{"formula": "Ge–ZnxCd1−xS (x = 0.5625) heterointerface (substrate: GaAs(001))", "xc": "ML-HSE06 + SOC", "remark": "this method failed a lab check", "valence band offset ΔE_v (positive if lower in Zn0.5625Cd0.4375S) [eV]": 2.00}